Machine-learning estimates, not calculations

tetragonal molybdenum disilicide (001)/cubic dysprosium dihydride (110) interface by ML-predicted r2SCAN+rVV10 -> work of separation 2.05 J/m²
orthorhombic dimolybdenum carbide (101)/trigonal magnesium chloride (0001) interface by ML-predicted r2SCAN+rVV10 (remark: this method failed a lab check: work of separation) -> work of separation 0.47 J/m²
cubic lutetium monosulfide (100)/cubic cobalt aluminate (100) interface by ML-predicted r2SCAN+rVV10 (remark: this method failed a lab check: work of separation) -> work of separation 2.6 J/m²
cubic ScPd₃(111)/cubic magnesium aluminate (111) interface by ML-predicted r2SCAN+rVV10 (remark: this method failed a lab check: work of separation) -> work of separation 2.84 J/m²
cubic HoMg(110)/cubic PdCu₃(111) interface by ML-predicted r2SCAN+rVV10 -> work of separation 3.13 J/m²
tantalum nitride (101̄0) [P6̄2m]/trigonal tantalum hemicarbide (101̄0) interface by ML-predicted r2SCAN+rVV10 -> work of separation 5.64 J/m²
R-3m PtCoO2(01-12) on Pm-3m PrHg(100) by ML-predicted r2SCAN+rVV10 -> work of separation 3.5 J/m²
cubic hafnium nitride (100)/orthorhombic nickel monoboride (111) interface by ML-predicted r2SCAN+rVV10 -> work of separation 2.8 J/m²